Estimates, from a fitted model

For each compound: ML-estimated band-gap energy [eV]; ML-estimated melting point [kelvin]
Gd2Ba2O5 | 4.69, 2200
Ta2Tl3CuSe3F15 | 2.29, 730
Al0.9In0.1P | 2.46, 2000
Ca2Sb2Te3O2 (P2_1/c) | 1.08, 1100
Ni(SrN)2 | 1.13, 1600
Lu5InO9 | 4.77, 2500
K2Al3CuSe6 | 2.58, 1100
In0.96AgSn0.04O2 | 2.91, 1600
Be0.1Mg0.9S4Se | 2.40, 670
Ba4Ga0.6In0.4AgSe6 | 2.23, 1500
Pb0.84Sr0.16Se | 0.63, 1300
Cs2GeI4.8F1.2 | 1.45, 630
Ba0.94K0.06SnO3 (Pm-3m) | 3.34, 2100
KZn2Bi3O7 | 2.76, 1200
Mg2Ga2S3O2 | 3.83, 1500
Li3SrTiN3 | 2.59, 1400
beryllium arsenide | 1.33, 1800
Mg3As1.96P0.04 | 1.85, 1600
AsAgS3 | 2.04, 660
YTaO2F (Imma) | 0.93, 2000
PdSe12 | 1.43, 540
KBaMnPS5 | 2.83, 1200
Cs2H22SnBr6C16F2 | 3.22, 420
GaAgSnSe4 | 1.57, 1000
In1.19La2.81Ti3O12 | 3.60, 1900
CaPAuO5 (P3_121) | 2.78, 1300
Mn2TaPO7 (Cm) | 3.60, 1600
Gd3In2Al3O12 (Ia-3d) | 5.03, 2200
AlP2 (Pa-3) | 1.43, 1400
Ge0.56TeIn0.44 | 0.61, 790
KZn2AlCl2O3 | 6.08, 1200
H9MnRb2 | 3.54, 570